Predictions of a model fitted to DFT for real and hypothetical materials.

ML-r2SCAN predicts that Al₅Au₄La₃Te₃ (space group #71) has an imaginary dielectric function ε2 (interband only) at 1 eV of 22.9. ML-r2SCAN gives SrMg2Zn2Ge2 (space group R-3m) an imaginary dielectric function ε2 (interband only) at 1 eV of 17.0. ML-r2SCAN predicts that GaMnPtTi (space group #216) has an imaginary dielectric function ε2 (interband only) at 1 eV of 27.9. ML-r2SCAN predicts that LuTi3Pt2 (space group Pmc21) has an imaginary dielectric function ε2 (interband only) at 1 eV of 30.9. ML-r2SCAN gives MoPtW₆ (space group #139) an imaginary dielectric function ε2 (interband only) at 1 eV of 48.5. ML-r2SCAN gives In₃Pd₂Y (space group #71) an imaginary dielectric function ε2 (interband only) at 1 eV of 39.3. ML-r2SCAN predicts that Co₇HgMg₂ (space group #139) has an imaginary dielectric function ε2 (interband only) at 1 eV of 39.0. ML-r2SCAN gives BaHfZnIn (space group F-43m) an imaginary dielectric function ε2 (interband only) at 1 eV of 28.4.